Estimates, from a fitted model

Columns: ML-estimated E_g [eV]; ML-estimated room-temperature thermal conductivity [W/(m K)]
Zn₂CuB₂Se₆: 2.59, 2.36
CsPbI₀.₈Br₂.₂: 2.22, 0.232
Cs₁.₉K₀.₁NaYBr₆: 5.45, 0.52
Li₆GeS₅: 3.47, 3.01
SrZn₀.₇Be₀.₃C₂N₄: 4.12, 2.22
Cu₂HfSe₃: 1.01, 1.15
Sn₂IrS₁.₂O₀.₈I₃: 1.44, 0.96
Na₄TiS₄: 2.70, 1.67
Na3Gd3As4S16: 2.31, 1.16
TmHCrSe₅: 0.84, 1.04
Na2Au(IO3)5: 2.66, 1.02
Sc₄C₂.₈₈Si₀.₁₂: 0.89, 6.6
NaCu₀.₉₅Co₀.₀₅O₂: 1.36, 5.6
Pb₂Si₄O₉F₂: 5.01, 1.93
Lu₀.₅₄Tb₀.₄₆VO₄: 3.57, 6.6
Cd₃P₀.₂₉Sb₁.₇₁: 0.20, 0.89
Na5Sr4B8IO22: 4.09, 1.76
La₃AgSnS₇: 2.41, 0.89
GaAs₀.₇₉P₀.₂₁: 1.68, 12.8
RbMg₂B₃O₇: 6.63, 2.90
Ca₅AsBr₇: 3.26, 1.01
BaB₂Cl₈: 6.96, 0.84
CuH₇C₇SCl₂O: 2.40, 1.95
Gd1.98Y0.02TiZnO6: 3.74, 2.19